Estimated by a model fitted to DFT

ML-estimated r²SCAN+rVV10 run on zircon-type HfSiO4(100) grown on hexagonal InGaO3(0001) finished: work of separation = 1.24 J/m²
ML-estimated r²SCAN+rVV10 run on P63/mmc InGaO3(0001) on R-3m NaTmS2(0001) finished: work of separation = 0.74 J/m²
ML-estimated r²SCAN+rVV10 run on monoclinic Hf2Te(001) grown on cubic LiBr(100) (remark: this method failed a lab check: work of separation) finished: work of separation = 0.54 J/m²
ML-estimated r²SCAN+rVV10 run on orthorhombic NiGe(101) grown on orthorhombic BaPdS2(110) (remark: this method failed a lab check: work of separation) finished: work of separation = 1.09 J/m²
ML-estimated r²SCAN+rVV10 run on Si-terminated Mo5Si3(110) (W5Si3 type)/W(110) interface (remark: this method has passed no lab check, and failed one on pairs that react) finished: work of separation = 4.3 J/m²
ML-estimated r²SCAN+rVV10 run on anti-ThCr2Si2-type Gd2BiO2(001) grown on rhombohedral Ti5Al2C3(0001) finished: work of separation = 3.42 J/m²
ML-estimated r²SCAN+rVV10 run on cubic YPt3(111) grown on hexagonal Mg(0001) finished: work of separation = 2.62 J/m²
ML-estimated r²SCAN+rVV10 run on C49 ZrSi2(001) grown on cubic SrN2O6(100) (remark: this method failed a lab check: work of separation) finished: work of separation = 1.01 J/m²
ML-estimated r²SCAN+rVV10 run on cubic LiZn(111) grown on cubic PbSe(111) (remark: this method failed a lab check: work of separation) finished: work of separation = 1.25 J/m²
ML-estimated r²SCAN+rVV10 run on P-62m Pd2Ge(10-10) on Imm2 Cu2GeTe3(121) finished: work of separation = 1.57 J/m²
ML-estimated r²SCAN+rVV10 run on cubic PrB6(111) grown on rhombohedral Zr3O(0001) finished: work of separation = 3.75 J/m²
ML-estimated r²SCAN+rVV10 run on cubic CdF2(110) grown on cubic GaSb(110) finished: work of separation = 0.71 J/m²
ML-estimated r²SCAN+rVV10 run on cubic MgAu(100) grown on tetragonal Ni2B(211) finished: work of separation = 3.15 J/m²
ML-estimated r²SCAN+rVV10 run on P63mc MoN(11-20) on F-43m CuBr(110) (remark: this method failed a lab check: work of separation) finished: work of separation = 1.42 J/m²
ML-estimated r²SCAN+rVV10 run on tetragonal Hf2Ge(101) grown on cubic YMg(110) finished: work of separation = 2.35 J/m²
ML-estimated r²SCAN+rVV10 run on fcc Cu(110) grown on wurtz-stannite AgCd2GaS4(100) (remark: this method failed a lab check: work of separation) finished: work of separation = 1.6 J/m²